Estimates for ideal, clean interfaces

crystal  theory  remark  W_sep [J/m2]
HfRu(111)/cubic HfO2(111) interface  surrogate r2SCAN+rVV10  this method failed a lab check: work of separation  1.93
Cu(001) on LaInO3(001) (orthorhombic perovskite structure)  surrogate r2SCAN+rVV10  this method failed a lab check: a work of adhesion's change between two substrates  1.52